Estimates for ideal, clean interfaces

Crystal	Method	Remark	Result
film of cubic HfRu(100) on cubic Co2FeGa(100)	ML-predicted r²SCAN+rVV10	-	separation work 4.73 J/m2
film of hexagonal Tm(10-10) on hexagonal Nb2AlC(0001)	ML-predicted r²SCAN+rVV10	-	separation work 3.48 J/m2
Pa-3 PdSb2(111) on P63/mmc Ta2AlC(0001)	ML-predicted r²SCAN+rVV10	-	separation work 3.37 J/m2
film of rhombohedral NaHoS2(10-11) on rhombohedral RbYS2(11-20)	ML-predicted r²SCAN+rVV10	-	separation work 0.78 J/m2
film of cubic Co(100) on cubic Ir2P(100)	ML-predicted r²SCAN+rVV10	-	separation work 4.79 J/m2
film of hexagonal Ti2AlC(0001) on cubic Fe3O4(111)	ML-predicted r²SCAN+rVV10	-	separation work 4.32 J/m2
film of orthorhombic V3B4(001) on hexagonal LaSeF(10-14)	ML-predicted r²SCAN+rVV10	this method failed a lab check: work of separation	separation work 1.64 J/m2
C2/c Cu6Sn5(100) on I4/mcm Ni2B(101)	ML-predicted r²SCAN+rVV10	-	separation work 2.88 J/m2
film of cubic LiZn(111) on cubic PbSe(100)	ML-predicted r²SCAN+rVV10	this method failed a lab check: work of separation	separation work 0.95 J/m2
Cu(001) deposited on tungsten carbide-structured TaN(10−10)	ML-predicted r²SCAN+rVV10	this method has passed no lab check, and failed one on pairs that react	ideal work of separation (W_sep) 2.13 J/m2
film of cubic Au(100) on rhombohedral NaHoS2(10-11)	ML-predicted r²SCAN+rVV10	this method failed a lab check: work of separation	separation work 0.93 J/m2
film of cubic Mo3Al2C(110) on cubic LiZnP(110)	ML-predicted r²SCAN+rVV10	this method failed a lab check: work of separation	separation work 1.98 J/m2